Read every value below as a machine-learned estimate of what the stated method would give, not as a calculation or measurement. Some random noise has been added.

Entry for Rh(111) bonded to LiF(001) (rock salt structure) with S at an areal density of 8.1 nm^-2 in between (remark: this method failed a lab check: a work of adhesion's change between two substrates): estimated r2SCAN+rVV10 relaxed separation work (lower of the values for leaving the impurity on the film or on the substrate) = about 0.3 J/m².
What does estimated r2SCAN+rVV10 give for the relaxed film-substrate work of separation of Pt3Sn(111) on V-ended aluminium diboride-type VB2(0001) with Cl at 0.44 monolayer coverage between them (remark: this method has passed no lab check, and failed one on pairs that react)? about 0.71 J/m2.
Note that the estimated r2SCAN work of separation (relaxed separated slabs minus the joined interface, per unit area, with the impurity on its preferred side) for the CuPd(110)/rock salt-type VN(001) interface with 8.0e14 F atoms per square centimetre (remark: not checked against measurements) is about 0.7 J/m2.
Applied to a layer of Ir(111) on a substrate of quartz-type GeO2(0001) with 6.0e14 S atoms per square centimetre sandwiched between them (remark: not checked against measurements), estimated r2SCAN gives the work of separation (relaxed, with the impurity staying on whichever surface gives the lower energy) as 0.02 J/m².
Applied to Cu(111) on corundum-type Al2O3(11-20) with 8.4 atoms/nm² of O where the two meet (remark: not checked against measurements), estimated r2SCAN gives the work of separation (relaxed separated slabs minus the joined interface, per unit area, with the impurity on its preferred side) as 1.61 J/m².
Based on estimated r2SCAN+rVV10, the relaxed work of separation for the interface between Al(001) and rock salt-type NaF(110) containing 2/3 ML of B (remark: this method failed a lab check: a work of adhesion's change between two substrates) is estimated at 0.7 J/m2.
With estimated r2SCAN+rVV10, the work of separation (relaxed separated slabs minus the joined interface, per unit area, with the impurity on its preferred side) for the Pd(111)/B-type pentoxide-type Ta2O5(100) stack with 8.4 B atoms per square nanometre between the layers (remark: this method failed a lab check: a work of adhesion's change between two substrates) is about 1.04 J/m2.
Going by estimated r2SCAN+rVV10, the interfacial work of separation (both surfaces relaxed, impurity retained by the one that binds it more strongly) for Ni(001) on ZrO2(-111) (baddeleyite structure) with an amount of H equivalent to 0.62 ML where the two meet (remark: this method failed a lab check: a work of adhesion's change between two substrates) should be about 0.97 J/m².
With the estimated r2SCAN functional, the relaxed film-substrate work of separation for the TiN(001)/NiSi2(110) (fluorite structure) stack with 8.6 atoms of B per square nanometre between the layers (remark: not checked against measurements) works out to about 1.7 J/m2.
